{"formula": "rhombohedral MgGeTe2", "sg": "R-3m", "case": "hydrogen interstitial defect (H_i), in the growth environment that most promotes this defect", "xc": "ML-r²SCAN+rVV10 with HSE06 band edges", "remark": "further charges may be stable", "E_form at the VBM (q = +1) [eV]": 1.57}
{"formula": "AgTl3Be2Cl8", "sg": "P-3m1", "xc": "ML-HSE", "predicted minimum direct band gap with spin-orbit coupling [eV]": 4.49}
{"formula": "hexagonal CuSm3GeS7", "sg": "P6_3", "xc": "ML-r²SCAN", "max. e31,f (clamped film) [C/m2]": 1.29}
{"formula": "Cd2GeO4", "sg": "Fddd", "xc": "ML-r²SCAN", "summed IR intensity ΣI_IR [km/mol]": 3796}
{"formula": "tetragonal PtBe2ErDyO7", "sg": "P-42_1m", "xc": "ML-r²SCAN", "maximum longitudinal piezoelectric coefficient e_33* [C/m2]": 0.37}
{"formula": "orthorhombic ZnNi6Ti5", "sg": "Immm", "xc": "ML-r²SCAN", "imaginary part of the dielectric constant at a wavelength of 633 nm": 14.2}
{"formula": "triclinic C10H9CuN3O6GeV", "sg": "P-1", "xc": "ML-r²SCAN+rVV10", "separation of the two highest valence bands in the VBM spin channel [eV]": 0.055}
{"formula": "ZnWO4(111)/SrF2(111) heterointerface", "xc": "ML-r²SCAN+rVV10 with HSE06 band edges", "band offset CBM(ZnWO4) − CBM(SrF2) [eV]": -2.77}